- strontium scandium bismuth oxide Sr$_4$Sc$_3$BiO$_{10}$ (P$\bar{1}$, No. 2): ML-r²SCAN static dielectric constant 26.4
- Bi2Te2S (R-3m), F on S's site: ML-DD-RSH-CAM (remark: further charges may be stable) transition level above valence band (+1/0) 0.69 eV
- cesium lanthanum sulfide CsLaS$_2$ (R$\bar{3}$m, No. 166): ML-r2SCAN+rVV10 bulk modulus 41.4 GPa
- intermetallic CaBi$_{11}$ (I4$_1$/amd, No. 141), (321) surface plane: ML-r²SCAN surface energy 0.31 J/m2
- TaNi$_2$ (110) deposited on Si$_2$N$_2$O (100): ML-r2SCAN+rVV10 with HSE06 band edges (remark: this method failed a lab check) electron barrier 4.06 eV
- strontium indium carbide Sr$_4$In$_2$C (I4$_1$/amd, No. 141), (103) surface plane: ML-r²SCAN work function 2.53 eV
- Dy4Ni13C4 (Cmmm): ML-r²SCAN (remark: 4f levels left out) predicted band gap 0.00 eV
- Zn$_5$Cu$_{24}$Ag$_9$Ge$_6$Au$_3$ (C2, No. 5): ML-r²SCAN plasma frequency 4.69 eV
- film of In (101) on CaWO$_4$ (001) (scheelite structure): ML-r2SCAN+rVV10 with HSE06 band edges electron barrier 0.92 eV
- intermetallic Ni$_2$HfAl (Fm$\bar{3}$m, No. 225): ML-r²SCAN bulk modulus 177 GPa
- Ba2CaP2 (Ibam), at 300 K: ML-r²SCAN isotopically pure lattice thermal conductivity 1.36 W/(m K)
- interface of KNbO$_3$ with KTa$_x$Nb$_{1-x}$O$_3$ (x = 0.5), pseudomorphic on PbHf$_{0.75}$Sn$_{0.25}$O$_3$(001): an ML model of a dielectric-dependent hybrid + SOC (remark: this method failed a lab check) electron barrier from the first layer into the second 0.20 eV
- In2GeSe (C2): ML-r2SCAN+rVV10 electron effective mass 0.053 m_e
- gold bismuth sulfide AuBiS (Pca2$_1$, No. 29): ML-r2SCAN+rVV10 electron effective mass 0.32 m_e
- yttrium scandium nitride YSc$_5$N$_5$ (Cm, No. 8), (100) surface plane: ML-RPBE adsorption energy of H by RPBE -0.84 eV
- Sn$_{0.55}$Ge$_{0.24}$In$_{0.11}$Nb$_{0.1}$O$_{1.995}$ glass: ML-r2SCAN+rVV10 (remark: a learned potential made the glass) Young's modulus 106 GPa
- intermetallic V$_2$Mo$_2$Ru$_3$ (C2/m, No. 12), (31$\bar{1}$) surface plane: ML-RPBE adsorption energy of N by RPBE -1.57 eV
- barium gallium iridium oxide Ba$_2$GaIrO$_6$ (Cm, No. 8): ML-HSE06 predicted band gap 1.29 eV
- barium silver magnesium chloride BaAg$_2$MgCl$_6$ (P2$_1$/c, No. 14): ML-r²SCAN electron effective mass 0.42 m_e
- magnesium palladium oxide MgPdO$_3$ (Imm2, No. 44): ML-r2SCAN+U predicted band gap 1.04 eV
- Co$_{15}$SiP$_3$Ir$_5$Ru$_4$ (C2, No. 5): ML-r²SCAN plasma frequency 2.39 eV
- HfSi on c-BN(110): ML-r2SCAN with HSE06 band edges (remark: this method failed a lab check) electron barrier 3.21 eV
- cuspidine-type Gd$_4$Ga$_2$O$_9$: ML-HSE06 electronic permittivity 3.58
- ZrIr2 on InAlAs2(001): ML-r2SCAN with HSE06 band edges (remark: this method failed a lab check) electron barrier 0.47 eV